crystal; theory; remark; electron barrier from the first layer into the second [eV]
Al0.5625Ga0.4375As0.6875P0.3125/Ge heterostructure, (001) orientation, at the in-plane lattice constant of Si0.25Ge0.75; ML-HSE06+SOC; this method failed a lab check; -0.02
Ga0.25In0.75As/In0.4375Al0.5625As0.375P0.625 heterostructure, (001) orientation, at the in-plane lattice constant of GaAs; ML-HSE06+SOC; this method failed a lab check; 0.75